To the reader: each result here is what a machine-learned model estimates the named functional would give, not a calculation or measurement. Some random noise has been added.

Note that the estimated r2SCAN+rVV10 work of separation (relaxed, with the impurity staying on whichever surface gives the lower energy) for a layer of W (110) on a substrate of molybdenum disilicide-type WSi$_2$ (101) with manganese at a coverage of 1.05 ML sandwiched between them (remark: this method has passed no lab check, and failed one on pairs that react) is about 5.4 J/m².
Within the estimated r2SCAN approximation, the work of separation after relaxation for Mg-terminated cubic perovskite-type KMgF$_3$ (001) coated with CuZn (110), with 9.6e14 atoms/cm² of chlorine at the boundary (remark: not checked against measurements) takes the value about 0.0 J/m².
The estimated r2SCAN+rVV10 number for the relaxed adhesion energy (work per area to split the interface, minimized over which surface keeps the impurity) of Sr (111) deposited over boron impurities at 3.5e14 cm⁻² on Al-terminated 211 MAX-type V$_2$AlC (0001) (remark: this method has passed no lab check, and failed one on pairs that react) is about 1.74 J/m².
Within the estimated r2SCAN approximation, the separation energy per unit area (after relaxation, impurity kept on the side that minimizes the energy) for a layer of NiAl (110) on a substrate of rutile-type MgF$_2$ (100) with titanium at a coverage of 0.46 ML sandwiched between them (remark: not checked against measurements) takes the value 0.76 J/m².
If you need the relaxed interfacial work of separation for RuAl (110) deposited over an amount of silicon equivalent to 0.75 ML on Y-terminated aluminium diboride-type YB$_2$ (11$\bar{2}$1) (remark: this method has passed no lab check, and failed one on pairs that react), estimated r2SCAN+rVV10 gives 3.2 J/m².
The estimated r2SCAN+rVV10 data give the relaxed interfacial work of separation for the Bi (0001)/molybdenum disilicide-type MoSi$_2$ (110) junction incorporating 8.1 boron atoms per square nanometre (remark: this method has passed no lab check, and failed one on pairs that react) as about 0.69 J/m².
Using estimated r2SCAN, we find that the relaxed work of separation (cost per unit area of detaching the film, with the impurity on the more favourable face) for Ni (111) on Si$_3$N$_4$ (0001) (α-silicon nitride type) with chlorine at a dose of 5.8e14 cm^-2 between them (remark: not checked against measurements) is 0.1 J/m².
Estimated relaxed interfacial work of separation for the NiAl (110)/rock salt-type ZrC (001) interface after the addition of 6.0 phosphorus atoms per square nanometre (remark: not checked against measurements) (estimated r2SCAN): 1.3 J/m².
The table lists the estimated r2SCAN+rVV10 relaxed adhesion energy (work per area to split the interface, minimized over which surface keeps the impurity) for Nb-terminated aluminium diboride-type NbB$_2$ (0001) coated with Cu (111), with 4.0 atoms of boron per square nanometre at the boundary (remark: this method has passed no lab check, and failed one on pairs that react) as 4.5 J/m².
Estimated r2SCAN relaxed work of separation (impurity left on the energetically preferred surface) for the Na (110)/TaN-terminated TaN (0001) (ε-TaN type) interface with sulfur at 0.88 monolayer coverage (remark: not checked against measurements): 1.86 J/m².
For the relaxed interfacial work of separation of Sb (0001) in contact with S-terminated 211 MAX-type Ti$_2$SC (0001) across an interface containing 12.3 atoms of fluorine per square nanometre (remark: this method has passed no lab check, and failed one on pairs that react), estimated r2SCAN+rVV10 yields 0.6 J/m².
Next is BaO-terminated cubic perovskite-type BaSnO$_3$ (001) covered first with 1.2e15 oxygen atoms per square centimetre and then with Ru (0001) (remark: not checked against measurements), where estimated r2SCAN puts the relaxed separation energy per unit area at 0.0 J/m².
The predicted relaxed film-substrate work of separation for the Ru (0001)/GeO$_2$ (0001) (quartz type) interface after the addition of boron at 3/4 monolayer coverage (remark: not checked against measurements), using estimated r2SCAN, is 0.1 J/m².
Checked the estimated r2SCAN separation energy per unit area (after relaxation, impurity kept on the side that minimizes the energy) for an interface holding 8.5 atoms/nm² of nitrogen between Sn (100) and C-terminated tungsten carbide-type WC (0001) (remark: not checked against measurements) and got 1.9 J/m².
Question: For a layer of Pd (001) on a substrate of Al$_2$O$_3$ (11$\bar{2}$0) (corundum type) with fluorine impurities at 9.8e14 cm⁻² sandwiched between them (remark: this method failed a lab check: a work of adhesion's change between two substrates), what is the relaxed film-substrate work of separation in estimated r2SCAN+rVV10? Answer: about 2.88 J/m².
The table lists the estimated r2SCAN relaxed separation work (lower of the values for leaving the impurity on the film or on the substrate) for rock salt-type NaCl (001) covered first with sulfur at 0.38 monolayer coverage and then with Cr (110) (remark: not checked against measurements) as about 0.0 J/m².
In the case of Cr (110) bonded to rock salt-type MgO (110) with an amount of titanium equivalent to 0.33 ML in between (remark: not checked against measurements), the impurity-modified work of separation from estimated r2SCAN is about 3.0 J/m².
For the relaxed separation work (lower of the values for leaving the impurity on the film or on the substrate) for an overlayer of TiN (001) on MnP-type PtSi (111) with sulfur at a coverage of 1/3 ML at the buried interface (remark: this method has passed no lab check, and failed one on pairs that react), the estimated r2SCAN+rVV10 value is 1.5 J/m².
